Surrogate-model predictions

- CuGaO₂(011̄2) on top of Cu₂ZnSiS₄(010): ML-r2SCAN+rVV10 work of separation 0.69 J/m²
- TaN(101̄1) [P6̄2m] on top of TaAs(103): ML-r2SCAN+rVV10 work of separation 2.07 J/m²
- RuAl(110) on top of AcH₂(111): ML-r2SCAN+rVV10 work of separation 2.43 J/m²
- CrO₂(100) on top of t-ZrO₂(001): ML-r2SCAN+rVV10 (remark: this method failed a lab check: work of separation) work of separation 2.05 J/m²
- P4/mbm V3B2(201) on Pa-3 CuS2(110): ML-r2SCAN+rVV10 work of separation 3.7 J/m²
- Cu₃Au(111) on top of HfO₂(001) (tetragonal zirconia type): ML-r2SCAN+rVV10 (remark: this method failed a lab check: a work of adhesion's change between two substrates) work of separation 0.82 J/m²
- Ta₂Si(211) on top of TbHg(111): ML-r2SCAN+rVV10 work of separation 2.95 J/m²
- P6/mmm VB2(10-11) on Pm-3m AuZn(110): ML-r2SCAN+rVV10 work of separation 2.2 J/m²
- Ce(111) on top of CuAl2-type Ta₂B(101): ML-r2SCAN+rVV10 (remark: this method has passed no lab check, and failed one on pairs that react) work of separation 3.58 J/m²
- NbIr₃(111) on top of LaSF(001): ML-r2SCAN+rVV10 (remark: this method failed a lab check: work of separation) work of separation 1.99 J/m²
- YZn(110) on top of InP(110): ML-r2SCAN+rVV10 (remark: this method failed a lab check: work of separation) work of separation 1.9 J/m²
- cubic TaN(100) on top of Ba₂ZnSb₂(010): ML-r2SCAN+rVV10 (remark: this method failed a lab check: work of separation) work of separation 1.02 J/m²
- Pd(001) on top of tugarinovite-type MoO₂(010): ML-r2SCAN+rVV10 (remark: this method has passed no lab check, and failed one on pairs that react) work of separation 1.55 J/m²
- NaCl(100) on top of SnF₃(100): ML-r2SCAN+rVV10 work of separation 0.3 J/m²
- LaGa₂(0001) on top of Pt₃Ge₂(001): ML-r2SCAN+rVV10 work of separation 2.77 J/m²
- P63/mmc Mg(0001) on I-4 Zr3Te(110): ML-r2SCAN+rVV10 work of separation 2.44 J/m²